interface of In₀.₇₅Ga₀.₂₅As₀.₉₃₇₅P₀.₀₆₂₅ with Al₀.₇₅Ga₀.₂₅As₀.₇₅Sb₀.₂₅ on a (001) In₀.₅Al₀.₅As substrate by ML-HSE06 + SOC (remark: this method failed a lab check) => electron barrier from the first layer into the second 0.93 eV
interface of Ga₀.₈₁₂₅In₀.₁₈₇₅As with AlSb on a (001) GaP substrate by ML-HSE06 + SOC (remark: this method failed a lab check) => electron barrier from the first layer into the second -0.28 eV
interface of In₀.₂₅Ga₀.₇₅As₀.₁₈₇₅P₀.₈₁₂₅ with GaP₀.₁₈₇₅As₀.₈₁₂₅ on a (001) GaAs substrate by ML-HSE06 + SOC (remark: this method failed a lab check) => electron barrier from the first layer into the second -0.12 eV
interface of Al₀.₆₈₇₅In₀.₃₁₂₅N with In₀.₁₈₇₅Al₀.₄₃₇₅Ga₀.₃₇₅N on a (10−10) GaN substrate by ML-HSE06 + SOC (remark: this method failed a lab check) => electron barrier from the first layer into the second 0.13 eV
interface of Ga₀.₇₅In₀.₂₅As with In₀.₅₆₂₅Ga₀.₄₃₇₅As₀.₈₁₂₅P₀.₁₈₇₅ on a (001) InP substrate by ML-HSE06 + SOC (remark: this method failed a lab check) => electron barrier from the first layer into the second 0.01 eV
interface of Ge₀.₈₁₂₅Si₀.₁₈₇₅ with Ge₀.₇₅Si₀.₂₅ on a (001) Si substrate by ML-HSE06 + SOC (remark: this method failed a lab check) => electron barrier from the first layer into the second -0.03 eV
interface of Al₀.₂₅Ga₀.₇₅As₀.₇₅Sb₀.₂₅ with Al₀.₁₂₅Ga₀.₈₇₅As₀.₉₃₇₅Sb₀.₀₆₂₅ on a (001) GaAs substrate by ML-HSE06 + SOC (remark: this method failed a lab check) => electron barrier from the first layer into the second -0.19 eV
interface of Ga₀.₁₈₇₅In₀.₈₁₂₅P with MgTe₀.₀₆₂₅Se₀.₉₃₇₅ on a (001) InP substrate by ML-HSE06 + SOC (remark: this method failed a lab check) => electron barrier from the first layer into the second 0.74 eV
interface of GaAs with Mg₀.₈₁₂₅Zn₀.₁₈₇₅Se on a (001) InP substrate by ML-HSE06 + SOC (remark: this method failed a lab check) => electron barrier from the first layer into the second 0.65 eV
interface of ZnSe₀.₉₃₇₅S₀.₀₆₂₅ with Cd₀.₆₂₅Zn₀.₃₇₅S on a (001) InP substrate by ML-HSE06 + SOC (remark: this method failed a lab check) => electron barrier from the first layer into the second -0.36 eV
interface of Al₀.₉₃₇₅Ga₀.₀₆₂₅As₀.₆₂₅P₀.₃₇₅ with Ga₀.₃₇₅Al₀.₆₂₅As on a (001) GaAs substrate by ML-HSE06 + SOC (remark: this method failed a lab check) => electron barrier from the first layer into the second 0.35 eV
interface of InSb₀.₁₂₅P₀.₈₇₅ with MgS on a (001) GaSb substrate by ML-HSE06 + SOC (remark: this method failed a lab check) => electron barrier from the first layer into the second 1.07 eV
interface of Hg₀.₄₃₇₅Zn₀.₅₆₂₅S₀.₈₇₅Te₀.₁₂₅ with ZnSe on a (110) InP substrate by ML-HSE06 + SOC (remark: this method failed a lab check) => electron barrier from the first layer into the second 0.71 eV
interface of Ga₀.₈₇₅In₀.₁₂₅P with Ge₀.₉₆₈₇₅Si₀.₀₃₁₂₅ on a (001) GaAs substrate by ML-HSE06 + SOC (remark: this method failed a lab check) => electron barrier from the first layer into the second -0.11 eV
interface of Ge with Al₀.₁₈₇₅Ga₀.₈₁₂₅As₀.₃₁₂₅P₀.₆₈₇₅ on a (001) AlP₀.₄₃₇₅Sb₀.₅₆₂₅ substrate by ML-HSE06 + SOC (remark: this method failed a lab check) => electron barrier from the first layer into the second 0.26 eV
interface of In₀.₂₅Ga₀.₇₅As₀.₆₈₇₅P₀.₃₁₂₅ with Al₀.₀₆₂₅In₀.₉₃₇₅P on a (001) GaAs substrate by ML-HSE06 + SOC (remark: this method failed a lab check) => electron barrier from the first layer into the second 0.00 eV
interface of Al₀.₀₆₂₅Ga₀.₉₃₇₅As₀.₁₈₇₅Sb₀.₈₁₂₅ with In₀.₃₁₂₅Al₀.₆₈₇₅As₀.₃₁₂₅Sb₀.₆₈₇₅ on a (001) GaAs substrate by ML-HSE06 + SOC (remark: this method failed a lab check) => electron barrier from the first layer into the second -0.16 eV
interface of Cd₀.₈₇₅Mg₀.₁₂₅S₀.₅Se₀.₅ with Cd₀.₅₆₂₅Mg₀.₄₃₇₅S₀.₅Se₀.₅ on a (001) AlSb substrate by ML-HSE06 + SOC (remark: this method failed a lab check) => electron barrier from the first layer into the second 0.36 eV
interface of Zn₀.₅Cd₀.₅Se₀.₉₃₇₅Te₀.₀₆₂₅ with MgTe₀.₅Se₀.₅ on a (001) Zn₀.₂₅Cd₀.₇₅Se substrate by ML-HSE06 + SOC (remark: this method failed a lab check) => electron barrier from the first layer into the second 1.15 eV
Al0.5625Ga0.4375As0.9375P0.0625/Hg0.25Zn0.75S0.5Se0.5 on GaAs(001) by ML-HSE06 + SOC (remark: this method failed a lab check) => electron barrier from the first layer into the second -0.78 eV
interface of Ga₀.₃₁₂₅In₀.₆₈₇₅As with Ga₀.₁₈₇₅In₀.₈₁₂₅P on a (001) GaP substrate by ML-HSE06 + SOC (remark: this method failed a lab check) => electron barrier from the first layer into the second 0.37 eV
interface of GaAs with Zn₀.₅Cd₀.₅S₀.₂₅Se₀.₇₅ on a (110) Ge substrate by ML-HSE06 + SOC (remark: this method failed a lab check) => electron barrier from the first layer into the second -0.30 eV
interface of Ga₀.₄₃₇₅In₀.₅₆₂₅As with In₀.₄₃₇₅Al₀.₅Ga₀.₀₆₂₅As on a (110) InP substrate by ML-HSE06 + SOC (remark: this method failed a lab check) => electron barrier from the first layer into the second 0.49 eV
interface of GaSb₀.₃₇₅P₀.₆₂₅ with GaAs on a (001) In₀.₁₂₅Ga₀.₈₇₅P substrate by ML-HSE06 + SOC (remark: this method failed a lab check) => electron barrier from the first layer into the second 0.01 eV
interface of Al₀.₈₇₅Ga₀.₁₂₅Sb with Ga₀.₈₇₅In₀.₁₂₅P on a (001) Zn₀.₇₅Cd₀.₂₅Te substrate by ML-HSE06 + SOC (remark: this method failed a lab check) => electron barrier from the first layer into the second -0.98 eV
interface of GaP with Zn₀.₃₇₅Mg₀.₆₂₅Se₀.₈₇₅Te₀.₁₂₅ on a (110) GaAs substrate by ML-HSE06 + SOC (remark: this method failed a lab check) => electron barrier from the first layer into the second 0.16 eV
interface of Al₀.₄₃₇₅In₀.₅₆₂₅As with Ga₀.₆₈₇₅In₀.₃₁₂₅As on a (001) Hg₀.₂₅Cd₀.₇₅S substrate by ML-HSE06 + SOC (remark: this method failed a lab check) => electron barrier from the first layer into the second -0.38 eV
interface of Al₀.₈₇₅In₀.₁₂₅P with In₀.₅Al₀.₂₅Ga₀.₂₅As₀.₂₅P₀.₇₅ on a (001) GaAs substrate by ML-HSE06 + SOC (remark: this method failed a lab check) => electron barrier from the first layer into the second 0.38 eV
interface of Ga₀.₄₃₇₅Al₀.₅₆₂₅As with Al₀.₃₁₂₅In₀.₆₈₇₅P on a (001) GaP substrate by ML-HSE06 + SOC (remark: this method failed a lab check) => electron barrier from the first layer into the second -0.09 eV
In0.1875Ga0.8125As0.0625P0.9375/In0.375Al0.625P on AlP(001) by ML-HSE06 + SOC (remark: this method failed a lab check) => electron barrier from the first layer into the second -0.39 eV
interface of ZnO with Ga₀.₉₃₇₅Al₀.₀₆₂₅N on a (10−10) ZnO substrate by ML-HSE06 + SOC (remark: this method failed a lab check) => electron barrier from the first layer into the second 0.35 eV
interface of Sn₀.₀₉₃₇₅Ge₀.₉₀₆₂₅ with Ge₀.₀₉₃₇₅Si₀.₉₀₆₂₅ on a (001) Si₀.₅Ge₀.₅ substrate by ML-HSE06 + SOC (remark: this method failed a lab check) => electron barrier from the first layer into the second -0.51 eV